Read every value below as a machine-learned estimate of what the stated method would give, not as a calculation or measurement. Some random noise has been added.

If you need the binding energy (separated minus paired, all defects neutral) for interstitial Zr immediately neighbouring Te occupying one O site in bixbyite Y2O3, ML-predicted HSE06 gives 0.60 eV.
Q: What is the ML-predicted HSE06 binding energy for the nearest-neighbour pair of Pt occupying one Si site and substitutional Ta on the Si site in SiC (F-43m) (remark: all defects neutral)? A: 2.0 eV.
The table lists the ML-predicted HSE06 pair binding strength (energy by which the neutral pair lies below its separate neutral constituents) for substitutional Cl on the O site and a single Te atom replacing O on neighbouring sites in rock-salt MgO as 0.0 eV.
We consider a pair of adjacent defects in wurtzite ZnO comprising one B atom in an interstitial position and an interstitial Fe atom, for which the ML-predicted HSE06 pair binding energy (energy of the isolated neutral defects minus that of the neutral pair) is 1.7 eV.
Property: neutral binding energy (referenced to the two isolated neutral defects, positive if pairing is favoured); system: In0.5Ga0.5As, with In and Ga in alternate (001) planes (the real alloy is mostly random) containing the Si-on-Ga substitution and Cl occupying one As site as nearest neighbours; ML-predicted HSE06 value: -0.08 eV.
The value we adopt for the ML-predicted HSE06 defect-pair binding energy of the 1NN complex of the Sc_Mo substitutional defect with an adsorbed Al atom in monolayer MoSe2 (remark: all defects neutral) is about 2.1 eV.
Based on ML-predicted HSE06, the pairing energy (isolated neutral defects minus neutral pair, positive if bound) for a single Ti interstitial in the first coordination shell of Bi substituting for P in InP (F-43m) is estimated at 0.19 eV.
The value we adopt for the ML-predicted HSE06 neutral binding energy (referenced to the two isolated neutral defects, positive if pairing is favoured) of a pair of adjacent defects in zinc-blende GaAs comprising Pt at an interstitial site and substitutional Ti on the Ga site is 1.3 eV.
The ML-predicted HSE06 neutral complex binding energy for one Te atom in place of a host O atom and a single Nb interstitial in adjacent positions in the rutile GeO2 lattice is -0.3 eV.
For a system consisting of the Ag interstitial adjacent to the Ta_i defect in ZnTe, the ML-predicted HSE06 pair binding energy (energy of the isolated neutral defects minus that of the neutral pair) is 0.43 eV.
For substitutional P on the O site directly beside substitutional Fe on the Hf site in Hf0.5Zr0.5O2 in hafnia's polar orthorhombic form, with Hf and Zr in alternate (001) planes, the defect binding energy (pair and separate parts all uncharged, positive means bound) expected from ML-predicted HSE06 is 4.92 eV.
The table lists the ML-predicted HSE06 binding energy (separated minus paired, all defects neutral) for a complex of the Mo-on-Al substitution and F at an interstitial site at nearest-neighbour separation in AlAs (F-43m) as 1.4 eV.
When wurtzite AlN with Ba substituting for Al sitting right next to one P atom in place of a host N atom (remark: all defects neutral) is treated with ML-predicted HSE06, the defect-defect binding energy is -0.1 eV.
In ML-predicted HSE06, the neutral-pair binding energy associated with a pair of adjacent defects in monoclinic HfO2 comprising one Au atom in place of a host Hf atom and Co at an interstitial site is 4.5 eV.
Estimated pair binding strength (energy by which the neutral pair lies below its separate neutral constituents) for Cu at an interstitial site adjacent to the Pt-on-B substitution in zinc-blende BAs (ML-predicted HSE06): 1.2 eV.
The binding energy (separated minus paired, all defects neutral) obtained with ML-predicted HSE06 for Sn on the Zn sublattice next to a vacant Zn site in ZnS (F-43m) is 4.7 eV.
ML-predicted HSE06 puts the neutral-pair binding energy (positive when the pair is more stable than its separate neutral parts) for Li at a site normally held by W and a single Li atom replacing W in adjacent positions in the monolayer WSe2 lattice at 0.8 eV.
